These calculated values have been blurred a little, so none is exact.

For the electron barrier of the interface between YRh and ZnO(0001) (remark: this method failed its lab check), approximate r2SCAN with HSE06 band edges yields about -1.01 eV.
With the approximate HSE06 + spin-orbit coupling functional, the hole barrier from the first layer into the second for GaAs/AlAs0.75P0.25 on GaAs(110) works out to 0.8 eV.
In the case of a defect pair of a fluorine atom occupying an oxygen lattice site and interstitial hydrogen (F_O–H_i) in zircon-type HfSiO4, the metastable transition level below conduction band (+2/+1) from approximate HSE06 is about 1.21 eV.
Our approximate r2SCAN estimate of the upper bound on the migration barrier (in all three dimensions) for diffusion of aluminum-site iron via aluminum vacancies in θ-Al2O3 (C2/m, #12, triply negative, unpaired electrons: 5) is 3.19 eV.
As for a crystalline TaW/Al2O3 stack, with 7 O/nm² at the interface (remark: a learned potential made the glass), the unrelaxed work of separation with approximate r2SCAN comes out at about 1.31 J/m².
This section concerns Fe migration by the interstitial mechanism in LaAlO3 (R-3c, rhombohedral, charge +3, unpaired electrons: 3), whose migration barrier (along [1 2 -1]) in approximate HSE06 is 1.83 eV.
The upper bound on the migration barrier (in all three dimensions) for interstitial chlorine (Cl_i) diffusion in tetragonal SnO (P4/nmm, #129, singly positive), according to approximate r2SCAN, is about 2.4 eV.
At the approximate PBE0 level, the binding energy (positive if they attract) (Ba_Hf(-2) + W_Hf(-1) → Ba_Hf–W_Hf(-3)) for Ba on Hf's site next to W on Hf's site in monoclinic HfO2 (P21/c) (remark: some electrons of Ba_Hf–W_Hf(-3) may be the host's own) is -0.41 eV.
The value we adopt for the approximate HSE06 segregation energy (from the interior of Ge) of Li as an interstitial at the interface of Ge on Si(110) (1.59×10¹⁴ per cm²) is -0.1 eV.
